Output of a DFT surrogate for known or invented materials (not first-principles results).

formula; space group; system; method; electron band mass [mₑ]
Rb2SnI2Br4; Pmc21; -; ML-r2SCAN+rVV10; 0.38
Cs16Be3Zn21Se4S28; C2/m; -; ML-r2SCAN+rVV10; 0.36
CaZrO3; R-3; -; ML-r²SCAN; 2.71
MgPuBr6; P-31m; -; ML-r2SCAN+rVV10; 15.9
Ge8Te3SeI8; Pm; -; ML-r2SCAN+rVV10; 0.34
CaMgTe2O8; P-1; -; ML-r2SCAN+U; 0.49
Zn2SrV2O8; C2/c; -; ML-r²SCAN; 6.8
Ho2O2(CN2); P-3m1; -; ML-r²SCAN; 0.75
C4H16Be2O15Se; C2/c; -; ML-r2SCAN+rVV10; 3.4
Ba2SnF8; C2/m; -; ML-r²SCAN; 0.81
La3YMn2Te8; C2/m; -; ML-r2SCAN+rVV10; 0.58
CsLiAmMgCuF10; Cmm2; -; ML-r²SCAN; 15.9
NaTiO(PO4); C2/c; -; ML-r²SCAN; 2.50
MgMn2Se3; Immm; -; ML-r2SCAN+rVV10; 0.72
Na3Ca4Ag2SbCl16; Cm; -; ML-r2SCAN+rVV10; 2.36
HgCd2Te3; Cmc21; carriers: electrons; ML-HSE06 with spin-orbit coupling where it matters, over all directions; 0.074
Sr3TiGa2W3O17; P21; -; ML-r²SCAN; 3.6
Cu2GeMoO6; P21/m; -; ML-r²SCAN; 2.48
Na2Sb(SO4)F3; Cmce; -; ML-r²SCAN; 2.9
Na2LaBiSe4; P2/m; -; ML-r2SCAN+rVV10; 0.37
AuScS2; R-3m; -; ML-r²SCAN; 0.55
MgZn4S5; Imm2; -; ML-r2SCAN+rVV10, without spin-orbit coupling, over all directions; 0.223
SnReF6; Fm-3m; -; ML-r²SCAN; 10.7
Na3LiTe2; Fm-3m; -; ML-r2SCAN+rVV10; 0.240
C15H8N2OTe; P21; -; ML-r2SCAN+rVV10; 4.8
Sr2YSbO6; P21/c; -; ML-r²SCAN; 0.52
Sr2TiCO6; P21/c; -; ML-r²SCAN; 1.37
BaRe2O8; C2/m; -; ML-r2SCAN+U+rVV10; 2.48
SrY2Te4; P2/m; -; ML-r2SCAN+rVV10; 0.39
K(H2S)(SH); P-1; -; ML-r2SCAN+rVV10; 0.51
YNp2MoO8; Cmmm; -; ML-r²SCAN; 4.5
Bi3AlO6; Cmc21; -; ML-HSE06 with spin-orbit coupling where it matters, over all directions; 0.89